Machine-learning estimates, not calculations

Compound	Space group	System	Functional	Remark	(+1/0) defect level above the top of the valence band [eV]
4H-SiC	P63mc	C on Si's site next to Pd on Si's site	ML-estimated HSE06	shallow levels aren't counted	0.36